Estimates for ideal, clean interfaces

Crystal & Functional & Remark & Result \\
\hline
HfW₂(111) (Fd3̄m) on a GaN(101̄0) (P6₃mc) substrate & ML-predicted r2SCAN+rVV10 & this method failed a lab check: work of separation & work of interfacial separation 3.61 J/m^2 \\
Al-terminated Ti₃AlC₂(0001) (312 MAX type) covered by Fe(110) & ML-predicted r2SCAN+rVV10 & this method has passed no lab check, and failed one on pairs that react & work of separation (WoS) 3.8 J/m^2 \\
Ta₅N₆(0001) (P6₃/mcm) on a VIr₃(100) (Pm3̄m) substrate & ML-predicted r2SCAN+rVV10 & - & work of interfacial separation 3.42 J/m^2 \\
NiSb(0001) (P6₃/mmc) on an Ag₂MoO₄(111) (Fd3̄m) substrate & ML-predicted r2SCAN+rVV10 & this method failed a lab check: work of separation & work of interfacial separation 1.48 J/m^2 \\
V(100) (Im3̄m) on a Na₂S(111) (Fm3̄m) substrate & ML-predicted r2SCAN+rVV10 & this method failed a lab check: work of separation & work of interfacial separation 0.55 J/m^2 \\
I4/m Ti4O5(100) on P63/mcm Y5Ge3(10-10) & ML-predicted r2SCAN+rVV10 & - & work of interfacial separation 2.46 J/m^2 \\
Ta-terminated Ta₂AlC(0001) (211 MAX type) covered by Ta(110) & ML-predicted r2SCAN+rVV10 & this method has passed no lab check, and failed one on pairs that react & work of separation (WoS) 5.68 J/m^2 \\
Pmmn CuTe(001) on Pm-3m MgPd(100) & ML-predicted r2SCAN+rVV10 & - & work of interfacial separation 1.32 J/m^2 \\
YIr₂(100) (Fd3̄m) on a Ti₃InN(100) (Pm3̄m) substrate & ML-predicted r2SCAN+rVV10 & - & work of interfacial separation 3.83 J/m^2 \\
Tc(0001) (P6₃/mmc) on a LaBO₃(100) (Pnma) substrate & ML-predicted r2SCAN+rVV10 & this method failed a lab check: work of separation & work of interfacial separation 1.45 J/m^2 \\
TaC(100) (Fm3̄m) on a BP(100) (F4̄3m) substrate & ML-predicted r2SCAN+rVV10 & this method failed a lab check: work of separation & work of interfacial separation 3.07 J/m^2 \\
SrHg(110) (Pm3̄m) on a Li₂S(110) (Fm3̄m) substrate & ML-predicted r2SCAN+rVV10 & this method failed a lab check: work of separation & work of interfacial separation 0.88 J/m^2 \\
ScGe₂(010) (Cmcm) on a CsAgO(110) (I4/m) substrate & ML-predicted r2SCAN+rVV10 & this method failed a lab check: work of separation & work of interfacial separation 1.17 J/m^2 \\
V₃Si(111) (Pm3̄n) on a Po(100) (Pm3̄m) substrate & ML-predicted r2SCAN+rVV10 & - & work of interfacial separation 2.88 J/m^2 \\
BAs(110) (F4̄3m) on a SrY₂O₄(001) (Pnma) substrate & ML-predicted r2SCAN+rVV10 & - & work of interfacial separation 1.55 J/m^2 \\
P-31c Ti6O(0001) on P-3m1 ZrSe2(0001) & ML-predicted r2SCAN+rVV10 & this method failed a lab check: work of separation & work of interfacial separation 2.29 J/m^2 \\
Pd(110) (Fm3̄m) on a V₂C(010) (Pbcn) substrate & ML-predicted r2SCAN+rVV10 & - & work of interfacial separation 4.74 J/m^2 \\
Ta₂C(011̄2) (anti-CdI2 type) covered by Fe(110) & ML-predicted r2SCAN+rVV10 & this method has passed no lab check, and failed one on pairs that react & work of separation (WoS) 4.23 J/m^2 \\
P63/mcm Hf5Al3N(0001) on I4/mmm MoSi2(110) & ML-predicted r2SCAN+rVV10 & - & work of interfacial separation 3.59 J/m^2 \\
P4/mcc NbTe4(111) on P-3m1 Mg3Sb2(0001) & ML-predicted r2SCAN+rVV10 & this method failed a lab check: work of separation & work of interfacial separation 0.78 J/m^2 \\
Zn(0001) (P6₃/mmc) on a MgTe(101̄0) (P6₃mc) substrate & ML-predicted r2SCAN+rVV10 & this method failed a lab check: work of separation & work of interfacial separation 0.63 J/m^2 \\
AgGaSe₂(101) (I4̄2d) on a CdZnTe₂(100) (P4̄m2) [zincblende (110)] substrate & ML-predicted r2SCAN+rVV10 & - & work of interfacial separation 0.48 J/m^2 \\
Fm-3m NiSi2(110) on Pm-3m KMgH3(110) & ML-predicted r2SCAN+rVV10 & this method failed a lab check: work of separation & work of interfacial separation 1.3 J/m^2 \\
SrMg(111) (Pm3̄m) on a ThRh₃(111) (Pm3̄m) substrate & ML-predicted r2SCAN+rVV10 & - & work of interfacial separation 2.85 J/m^2 \\